Output of a DFT surrogate for real and hypothetical materials (not first-principles results).

ML-r2SCAN with HSE06 band edges predicts that the point defect V_Ta in Mg2N3Ta (Cmc21) (remark: further charges may be stable) has an E(1−/0) - E_VBM of 2.9 eV.
ML-HSE gives N on Te's site in AgCd2AlTe4 (I-42m) (remark: further charges may be stable) an E(1−/0) - E_VBM of 0.1 eV.
ML-r2SCAN with HSE06 band edges predicts that the point defect V_Nb in copper niobium selenide (P-43m) (remark: further charges may be stable) has an E(1−/0) - E_VBM of 1.0 eV.
ML-HSE gives Mg on Ga's site in AgGaSiS4 (I-4) (remark: further charges may be stable) an E(1−/0) - E_VBM of 0.4 eV.
ML-DD-RSH-CAM gives Zn on B's site in Zn3B2S3O3 (P-6) (remark: further charges may be stable) an E(1−/0) - E_VBM of 1.8 eV.
ML-HSE gives the point defect Mn_Al in Al5As3S3 (Pmm2) (remark: further charges may be stable) an E(1−/0) - E_VBM of 0.5 eV.
ML-r2SCAN+rVV10 with HSE06 band edges predicts that Na on K's site in K3As2Te4 (P21/c) (remark: further charges may be stable) has an E(1−/0) - E_VBM of 1.6 eV.
ML-r2SCAN with HSE06 band edges predicts that the point defect Li_Ca in calcium magnesium diphosphate (P-1) (remark: further charges may be stable) has an E(1−/0) - E_VBM of 1.8 eV.
ML-HSE predicts that the point defect Ni_In in GaInNi2S4 (I-4) (remark: further charges may be stable) has an E(1−/0) - E_VBM of 0.4 eV.
ML-PBE0 gives N on O's site in SiO2 (P3221) (remark: further charges may be stable) an E(1−/0) - E_VBM of 4.3 eV.
ML-HSE predicts that the point defect N_O in CaCu2O4 (I41/a) (remark: further charges may be stable) has an E(1−/0) - E_VBM of 2.1 eV.
ML-HSE predicts that the point defect Ca_Tb in CaFe3GaS7Se3Tb3 (P63) (remark: further charges may be stable; 4f levels left out) has an E(1−/0) - E_VBM of 0.3 eV.
ML-r2SCAN+rVV10 with HSE06 band edges predicts that the point defect Li_Zn in BeTe2Zn (Pmn21) (remark: further charges may be stable) has an E(1−/0) - E_VBM of 0.0 eV.
ML-r2SCAN with HSE06 band edges gives Li on P's site in MgSnP14 (Pnma) (remark: further charges may be stable) an E(1−/0) - E_VBM of 0.8 eV.
ML-r2SCAN+rVV10 with HSE06 band edges predicts that the point defect V_Ag in Ag2CaS4Sn (Pnna) (remark: further charges may be stable) has an E(1−/0) - E_VBM of 0.1 eV.
ML-HSE gives Y vacancy in BiY3Te6 (R-3m) (remark: further charges may be stable) an E(1−/0) - E_VBM of 0.2 eV.
ML-HSE gives the point defect V_S in silver aluminum disulfide (I-42d) (remark: further charges may be stable) an E(1−/0) - E_VBM of 2.7 eV.
ML-r2SCAN+rVV10 with HSE06 band edges predicts that the point defect Sc_Bi in BiS3Sc (Pnma) (remark: further charges may be stable) has an E(1−/0) - E_VBM of 2.2 eV.
ML-HSE predicts that the point defect N_O in BKNa2O3 (Pmmn) (remark: further charges may be stable) has an E(1−/0) - E_VBM of 3.2 eV.
ML-r2SCAN with HSE06 band edges gives the point defect V_S in Ag2Ga2O3S (C2) (remark: further charges may be stable) an E(1−/0) - E_VBM of 1.8 eV.
ML-r2SCAN with HSE06 band edges predicts that the point defect Sb_S in silver antimony disulfide (P2/c) (remark: further charges may be stable) has an E(1−/0) - E_VBM of 0.5 eV.
ML-HSE predicts that the point defect Al_Fe in Fe4IrO9Sc (P21) (remark: further charges may be stable) has an E(1−/0) - E_VBM of 1.9 eV.
ML-r2SCAN with HSE06 band edges predicts that Li on Zn's site in Sr2Be3Zn10As4P6 (R3m) (remark: further charges may be stable) has an E(1−/0) - E_VBM of 0.0 eV.
ML-HSE predicts that the point defect V_Bi in Ba2Bi4Se13 (P21/c) (remark: further charges may be stable) has an E(1−/0) - E_VBM of 0.4 eV.